Estimated by a model fitted to DFT

Formula  Symmetry  Case  Method  Remark  Result
wurtzite aluminum nitride  #186  Al_N-Ca_Al  surrogate HSE06 hybrid DFT  -  binding energy (positive if they attract) (Al_N(-1) + Ca_Al(-1) → Al_N–Ca_Al(-2)) -0.25 eV
2H-molybdenum disulphide  -  Ca_Mo-Ta_Mo  ML-estimated HSE06 hybrid DFT  -  binding energy (positive if they attract) (Ca_Mo(0) + Ta_Mo(-1) + h⁺ → Ca_Mo–Ta_Mo(0)) 0.46 eV
sinoite (disilicon dinitride oxide)  -  Cl_N-P_Si  surrogate HSE06 hybrid DFT  -  binding energy (positive if they attract) (between neutral defects) 2.22 eV
TiO2  P42/mnm  Zn migration by the vacancy mechanism, rutile, on Ti's site, paired with a vacancy of Ti, charge -6  ML-predicted r2SCAN meta-GGA  -  migration barrier 1.55 eV
zircon-type ZrSiO4  -  Ta_Si-W_Zr  estimated HSE06 hybrid DFT  shallow levels aren't counted  transition level above valence band (+2/+1) 3.44 eV
cubic scandia  #206  Cu_i-Cu_i  estimated HSE06 hybrid DFT  -  binding energy (positive if they attract) (Cu_i(-1) + Cu_i(+1) → Cu_i–Cu_i(0)) 1.1 eV
BAs  F-43m  Hf migration by the vacancy mechanism, zinc-blende, on B's site, paired with a vacancy of B, charge +2  estimated r2SCAN meta-GGA  -  migration barrier 4.06 eV
β-silicon nitride  -  S_N-Ti_Si  ML-HSE06 hybrid DFT  -  binding energy (positive if they attract) (S_N(+1) + Ti_Si(-1) → S_N–Ti_Si(0)) 1.27 eV